README: all listed values are machine-learned estimates of what the stated method would give and should not be cited as calculations or measurements. Some random noise has been added.

Based on estimated r2SCAN, the segregation energy (minimum dopant energy over interface sites minus its energy within the semiconductor) for substitutional C on the Si site at the interface between Ni4B3 (relaxed from COD 1510942) and Si(001) (remark: an idealized interface) is estimated at -1.0 eV.
In estimated HSE06, the pair stabilization energy (energy saved by combining two neutral defects into a neutral complex) associated with monolayer MoSe2 with an extra Ti atom on the monolayer sitting right next to the C_Se substitutional defect is 2.9 eV.
We report the estimated HSE06 incremental binding energy (separate cluster and interstitial minus the combined complex, all neutral) for Si (Fd-3m) containing the Ta_i defect attached to a dopant-vacancy complex of composition Ga4V as 2.1 eV.
Here the film-substrate work of separation (including relaxation, with the impurity remaining on the surface where it is more stable) for Ga2O3(100) (β-gallia structure) coated with Bi(0001), with 4.7 atoms of F per square nanometre at the boundary (remark: this method failed a lab check: a work of adhesion's change between two substrates) is given by estimated r2SCAN+rVV10 as about 0.5 J/m2.
Estimated work of adhesion (energy per area to part the interface into relaxed surfaces, leaving the impurity where the energy is lower) for a film of Tl(0001) on TaN-ended ε-TaN-type TaN(11-21) with 13.3 atoms of H per square nanometre at the interface (remark: not checked against measurements) (estimated r2SCAN): 0.3 J/m2.
Based on estimated r2SCAN, the segregation energy (negative when the best interface site is more stable than a site inside the semiconductor) for the LaOs2 (relaxed from COD 1537874)/Si(111) interface with Zr at an interstitial site (remark: an idealized interface) is estimated at about -2.0 eV.
Based on estimated r2SCAN, the minimum segregation energy (interface minus semiconductor interior, at the most favourable site) for the Ta_i defect in the interfacial region of Ca2In/Ge(110) (remark: an idealized interface) is estimated at -1.5 eV.
Estimated HSE06 pair binding strength (energy by which the neutral pair lies below its separate neutral constituents) for a defect pair in SiC (P63mc) with substitutional Ba on the Si site next to Y substituting for Si: -0.1 eV.
The work of separation (relaxed, with the impurity staying on whichever surface gives the lower energy) obtained with estimated r2SCAN for the Ag(001)/Al-ended 211 MAX-type Ti2AlN(0001) interface with S impurities at 1.3e15 cm⁻² (remark: not checked against measurements) is 0.3 J/m².
At the estimated HSE06 level, the pair binding strength (energy by which the neutral pair lies below its separate neutral constituents) for SiGe, ordered as zinc blende (the real alloy is random) containing one In atom in place of a host Ge atom and the Nb-on-Ge substitution as nearest neighbours is 1.3 eV.
Question: For Cr at an interstitial site at the plane of contact between V3Ge and Si(111) (remark: an idealized interface), what is the segregation energy (best interface site versus semiconductor bulk, negative values favour pile-up) in estimated r2SCAN? Answer: -3.4 eV.
The estimated HSE06 prediction for the pairing energy (isolated neutral defects minus neutral pair, positive if bound) of a complex of a vacancy left by a missing Zr atom and the Bi_Zr substitutional defect at nearest-neighbour separation in zircon, ZrSiO4 is 4.0 eV.
Density functional theory with estimated HSE06 puts the pair binding strength (energy by which the neutral pair lies below its separate neutral constituents) for the Hf_Si substitutional defect adjacent to the Fe_Si substitutional defect in Si at about 1.1 eV.
Here the pair binding strength (energy by which the neutral pair lies below its separate neutral constituents) for substitutional Al on the Si site and an extra Ru atom between lattice sites in adjacent positions in the SiGe, ordered as zinc blende (the real alloy is random) lattice is given by estimated HSE06 as 1.8 eV.
Result for Se substituting for Si at the interface of NbGe2 (CrSi2 type) on Si(001) (remark: an idealized interface), estimated r2SCAN level, segregation energy (dopant energy at the best interface site minus that inside the semiconductor): -1.6 eV.
